## Zn4Si2Ge2SbP7 (space group I-4), at 300 K
ML-r2SCAN results
isotopically pure lattice thermal conductivity: 22.3 W/(m K)

## TmAl8Cr3In4Se24 (space group P1), temperature: 300
ML-r2SCAN+rVV10 results
mean lattice thermal conductivity with one isotope of each element at 300 K by the Boltzmann equation in r2SCAN: 2.15 W/(m K)

## CrCoNbO6 (space group P4_2nm), at 300 K
ML-r2SCAN+U results
isotopically pure lattice thermal conductivity: 8.4 W/(m K)

## La2Mg3Al4Si3N12 (space group P2_1)
ML-r2SCAN results
mean lattice thermal conductivity with one isotope of each element at 300 K by the Boltzmann equation in r2SCAN: 9.6 W/(m K)

## Sr6MnN5 (space group P6_3/mcm), at 300 K
ML-r2SCAN results
isotopically pure lattice thermal conductivity: 2.72 W/(m K)

## W4Se4S3O (space group Pmm2), at 300 K
ML-r2SCAN results
isotopically pure lattice thermal conductivity: 52 W/(m K)

## MnTl6FeS6 (space group P-1), at 300 K
ML-r2SCAN results
isotopically pure lattice thermal conductivity: 0.37 W/(m K)

## SrCuCrSe3 (space group P2_1/m)
ML-r2SCAN+rVV10 results
mean lattice thermal conductivity with one isotope of each element at 300 K by the Boltzmann equation in r2SCAN: 2.44 W/(m K)